Estimates, from a fitted model

Columns: ML-estimated longitudinal sound velocity [mm/μs]; ML-estimated highest phonon frequency [cm⁻¹]
Sm<sub>2</sub>Ta<sub>2</sub>Gd<sub>2</sub>O<sub>11</sub> 5.4 820
CoGeSe<sub>3</sub> 3.3 320
Tl<sub>2</sub>S<sub>0.97</sub>Se<sub>0.03</sub> 1.9 230
Cu<sub>2.54</sub>Ag<sub>0.46</sub>SbSe<sub>4</sub> 3.9 220
TiOs<sub>0.665</sub>Co<sub>0.4</sub>Mn<sub>0.1</sub>Sb 4.9 280
Rb<sub>6</sub>LiCo<sub>3</sub>Br<sub>13</sub> 2.5 260
CsLuBa<sub>0.75</sub>Zn<sub>0.25</sub>S<sub>3</sub> 3.6 310
Bi<sub>0.82</sub>Sb<sub>0.18</sub> 2.4 110
Ta<sub>5</sub>Pd<sub>3</sub> 4.4 200
La0.08Ce0.92O2 (Pbcn) 6.2 540
Na<sub>0.9</sub>Li<sub>0.1</sub>F 5.6 330
Sr<sub>2</sub>NiS<sub>2</sub>O<sub>8</sub> 5.3 1200
Sr<sub>3</sub>SnP<sub>3</sub> 4.5 310
MgMoS4 4.3 510
Cs<sub>0.08</sub>Rb<sub>0.92</sub> 1.7 130
Sr<sub>2</sub>CdSbAs 3.7 190